Estimates for ideal, clean interfaces

compound	method	remark	ideal work of separation [J/m^2]
TiH2 (101)/Ta (100)	surrogate r²SCAN+rVV10	-	3.3
MoO3 (100) (molybdite structure)–Al (111) interface	surrogate r²SCAN+rVV10	this method failed a lab check: a work of adhesion's change between two substrates	2.3
R-3 CaMgC2O6(10-14) on Cmcm InPO4(010)	surrogate r²SCAN+rVV10	-	0.7
P-3m1 TiSe2(0001) on Cmcm KCuO2(110)	surrogate r²SCAN+rVV10	this method failed a lab check: work of separation	0.3
WSi2 (001)/K2O (111)	surrogate r²SCAN+rVV10	this method failed a lab check: work of separation	0.5
Cu2O (111)/SrAu2O4 (100)	surrogate r²SCAN+rVV10	-	2.2
Mo (110)/Sr2ZnN2 (110)	surrogate r²SCAN+rVV10	this method failed a lab check: work of separation	2.4
Au (110)/Ba2CaWO6 (101)	surrogate r²SCAN+rVV10	this method failed a lab check: work of separation	0.9
WSi2 (101)/YSi (111)	surrogate r²SCAN+rVV10	-	2.3
TaSe3 (10-2)/TaAs (001)	surrogate r²SCAN+rVV10	-	2.4
SiO2 (100) (rutile structure)–Ce (001) interface	surrogate r²SCAN+rVV10	this method failed a lab check: a work of adhesion's change between two substrates	1.1
Sb2S3 (100)/YCrO3 (001)	surrogate r²SCAN+rVV10	-	0.8
Co2Si (100)/SnTe (100)	surrogate r²SCAN+rVV10	this method failed a lab check: work of separation	2.6
Ti2GaN (0001)/Sr (0001)	surrogate r²SCAN+rVV10	-	2.1
Pbam Bi2Al4O9(010) on Pnma YFeO3(001)	surrogate r²SCAN+rVV10	-	0.9
I4/mcm Hf2Ge(112) on Pm-3m TiIr3(111)	surrogate r²SCAN+rVV10	-	4.7
ZnSe2 (100)/HgCdTe2 (100) [zincblende (110)]	surrogate r²SCAN+rVV10	-	0.4
Cmcm TaB(010) on P63/mmc ZrNi3(10-10)	surrogate r²SCAN+rVV10	-	5.4
BiAlO3 (11-20)/La3TaO7 (001)	surrogate r²SCAN+rVV10	-	1.8
PdHg (111)/TiAl (101)	surrogate r²SCAN+rVV10	-	3
Cu2O (110)/Sr3SiO (100)	surrogate r²SCAN+rVV10	-	2.5
P213 PtAl(100) on P41212 TeO2(100)	surrogate r²SCAN+rVV10	this method failed a lab check: work of separation	1.3
PaIr3 (110)/CdSiAs2 (110)	surrogate r²SCAN+rVV10	this method failed a lab check: work of separation	3.5
R-3m As(0001) on Pmmn Cu3Al(100)	surrogate r²SCAN+rVV10	-	1.1
Mg-terminated KMgF3 (001) (cubic perovskite structure)–V (110) interface	surrogate r²SCAN+rVV10	this method failed a lab check: a work of adhesion's change between two substrates	0.6
Cr3C (011)/CdF2 (110)	surrogate r²SCAN+rVV10	this method failed a lab check: work of separation	2.2
Gd2Ti2O7 (110)/Sr3GeO (100)	surrogate r²SCAN+rVV10	-	1.4
Ti8C5 (01-15)/Tm (0001)	surrogate r²SCAN+rVV10	-	3.1
Fd-3m LaRh2(100) on R-3m RbLaO2(10-14)	surrogate r²SCAN+rVV10	this method failed a lab check: work of separation	1.3
C2/m CuAl(11-2) on I-42d ZnCN2(110)	surrogate r²SCAN+rVV10	this method failed a lab check: work of separation	0.9
AcH2 (110)/cubic CdSe (100)	surrogate r²SCAN+rVV10	this method failed a lab check: work of separation	1.5
Ti5Se4 (100)/NiS (11-20)	surrogate r²SCAN+rVV10	-	1.5